According to ML-DFT (r2SCAN), MgTiWO6 (P-31c) has an effective mass of holes of 2.63 m0. At the ML-r2SCAN+rVV10 level, Rb2CoRh2S4 (Fmmm, #69) shows an effective mass of holes of 3.04 m0. At the ML-r2SCAN+rVV10 level, Cs4Tl8AtCl3F8 (P21, #4) shows an effective mass of holes of 1.79 m0. According to ML-r2SCAN+rVV10, SrTa2N4 (R-3c, #167) has an effective mass of holes of 0.85 m0. According to ML-DFT (r2SCAN), Sr3ZrTi2O9 (P-3m1, #164) has an effective mass of holes of 1.99 m0. At the ML-DFT (r2SCAN) level, Cs3Ca2Cl2F5 (I4/mmm, #139) shows an effective mass of holes of 6.5 m0. At the ML-r2SCAN+U level, MnScInF6 (P312, #149) shows an effective mass of holes of 2.15 m0. According to ML-DFT (r2SCAN), MgInGaSe4 (P312, #149) has an effective mass of holes of 1.41 m0. According to ML-r2SCAN+rVV10, Cs2TiTeSe2 (Cmcm, #63) has an effective mass of holes of 0.69 m0. According to ML-r2SCAN+rVV10, ZnHfCl6 (P-31c, #163) has an effective mass of holes of 4.6 m0. According to ML-r2SCAN+U, K2MnF5 (P21/c, #14) has an effective mass of holes of 18.7 m0. According to ML-r2SCAN+rVV10, C13H12Se2O4 (P21, #4) has an effective mass of holes of 7.2 m0. According to ML-DFT (r2SCAN), W3Se2S4 (P-3m1, #164) has an effective mass of holes of 0.77 m0. According to ML-r2SCAN+rVV10, C11H21AlO6 (P-1, #2) has an effective mass of holes of 10.0 m0. According to ML-DFT (r2SCAN), Lu3Ta2Ag2O7F7 (C2/m, #12) has an effective mass of holes of 6.7 m0. At the ML-HSE06 with spin-orbit coupling where it matters, averaged at 300 K, over all directions level, Ca4SbPO (I-42d, #122) (carriers: holes) shows a HSE06 mean hole effective mass mh* of 0.45 m0. At the ML-DFT (r2SCAN) level, EuTiO3Cl (C2/m, #12) shows an effective mass of holes of 5.1 m0. At the ML-DFT (r2SCAN) level, Y15GaZr16O56 (R-3m, #166) shows an effective mass of holes of 2.02 m0. According to ML-r2SCAN+rVV10, Tl6Ti2O6Se (C2/m) has an effective mass of holes of 1.15 m0. According to ML-r2SCAN+U, Al2Mo4O9 (P321, #150) has an effective mass of holes of 7.4 m0. At the ML-r2SCAN+rVV10 level, Ag(O2)F3 (P2/m) shows an effective mass of holes of 3.16 m0. According to ML-DFT (r2SCAN), Li4OBr2 (I4/mmm, #139) has an effective mass of holes of 2.71 m0. According to ML-DFT (r2SCAN), K6Sc2Al6In4O21 (P-3m1, #164) has an effective mass of holes of 3.7 m0. At the ML-r2SCAN+U level, TmTi4CoO9 (P321, #150) shows an effective mass of holes of 11.4 m0. At the ML-DFT (r2SCAN) level, CaZrF6 (Cmme, #67) shows an effective mass of holes of 4.0 m0. According to ML-DFT (r2SCAN), Cs2Al2Si3O10 (Fdd2) has an effective mass of holes of 10.5 m0. According to ML-r2SCAN+rVV10, K2Nb3IrBr4F9 (Pm, #6) has an effective mass of holes of 5.0 m0. According to ML-DFT (r2SCAN), K2Zr3P6TeO24 (R3, #146) has an effective mass of holes of 17.2 m0. According to ML-r2SCAN+U, Na4MnSbO6 (P1) has an effective mass of holes of 10.2 m0. According to ML-DFT (r2SCAN), Tl2Np2O7 (C2/m, #12) has an effective mass of holes of 6.1 m0. At the ML-r2SCAN+U+rVV10 level, PbVCl3 (P63/mmc, #194) shows an effective mass of holes of 8.6 m0. According to ML-r2SCAN+rVV10, Rb3La2BiS6 (C2/m) has an effective mass of holes of 2.89 m0.